Q: What does ML-r2SCAN+rVV10 give for the (001) surface of Mg2(CH2O2Br)(BO3) (C2)?
A: The VBM depth below vacuum is 6.9 eV.

Q: What does ML-r2SCAN give for a Cr2W2O9(100) slab (C2/c, No. 15)?
A: The VBM depth below vacuum is 6.6 eV.

Q: What does ML-r2SCAN+rVV10 give for a BNO4(010) slab (P21, No. 4)?
A: The VBM depth below vacuum is 8.5 eV.

Q: What does ML-r2SCAN give for a TiSi26C27(011) slab (P1, No. 1)?
A: The VBM depth below vacuum is 5.3 eV.

Task: estimate the ML-r2SCAN result for the (103) surface of Li2PrBO4 (I-42m) (remark: 4f levels left out).
Answer: VBM depth below vacuum 5.1 eV

Task: estimate the ML-r2SCAN+rVV10 result for the (010) surface of C15H16O2 (P21).
Answer: VBM depth below vacuum 5.1 eV

Task: estimate the ML-r2SCAN result for a Bi3VO7(110) slab (Cmcm, No. 63).
Answer: VBM depth below vacuum 5.3 eV

Task: estimate the ML-r2SCAN+rVV10 result for a Gd3Sc5O12(110) slab (Ia-3d, No. 230).
Answer: VBM depth below vacuum 5.3 eV

Q: What does ML-r2SCAN give for a (11-1) slab of indium arsenate (InAsO4) (P21/c, No. 14)?
A: The VBM depth below vacuum is 8.1 eV.

Task: estimate the ML-r2SCAN result for a Na4LiInO4(001) slab (Pmmn, No. 59).
Answer: VBM depth below vacuum 3.8 eV

Task: estimate the ML-r2SCAN result for a Rb9LaFe2N6(010) slab (Imm2, No. 44).
Answer: VBM depth below vacuum 1.4 eV

Q: What does ML-r2SCAN+rVV10 give for a KLaSiSe4(001) slab (P21, No. 4)?
A: The VBM depth below vacuum is 4.3 eV.

Task: estimate the ML-r2SCAN result for a CsRh5S8(010) slab (C2/m, No. 12).
Answer: VBM depth below vacuum 4.6 eV

Task: estimate the ML-r2SCAN+rVV10 result for the (112) surface of BaLiTa2H4N5 (I41/amd).
Answer: VBM depth below vacuum 4.1 eV

Q: What does ML-r2SCAN give for the (001) surface of Ca2ZrTiO6 (I4/mcm)?
A: The VBM depth below vacuum is 5.3 eV.

Task: estimate the ML-r2SCAN result for the (110) surface of CaSi2O5 (P-1).
Answer: VBM depth below vacuum 6.8 eV

Q: What does ML-r2SCAN give for the (001) surface of K3Na2RhF9 (C2/m)?
A: The VBM depth below vacuum is 5.2 eV.

Q: What does ML-r2SCAN+U+rVV10 give for a Cs2Sc2Si3O10(10-1) slab (P21, No. 4)?
A: The VBM depth below vacuum is 5.6 eV.

Q: What does ML-r2SCAN+rVV10 give for a (01-12) slab of aluminum antimonate (AlSbO4) (P3121, No. 152)?
A: The VBM depth below vacuum is 7.8 eV.

Task: estimate the ML-r2SCAN result for a Rb2KNpO5(100) slab (Immm, No. 71).
Answer: VBM depth below vacuum 3.6 eV

Q: What does ML-r2SCAN+rVV10 give for a zinc-blende boron antimonide(110) slab?
A: The VBM depth below vacuum is 4.9 eV.

Q: What does ML-r2SCAN give for a Ga3BiS6(010) slab (Pnnm, No. 58)?
A: The VBM depth below vacuum is 6.2 eV.

Task: estimate the ML-r2SCAN result for a BaNdCl5(10-1) slab (C2/c, No. 15) (remark: 4f levels left out).
Answer: VBM depth below vacuum 7.6 eV

Q: What does ML-r2SCAN give for the (0001) surface of BeZr6I12 (R-3)?
A: The VBM depth below vacuum is 4.2 eV.